Surrogate-model predictions

Crystal  Method  Remark  Work of separation [J/m^2]
cubic CdSe (111)A with a MAX-phase Ti₂AlN (0001) overlayer  ML-r2SCAN+rVV10  this method failed a lab check: work of separation  2.73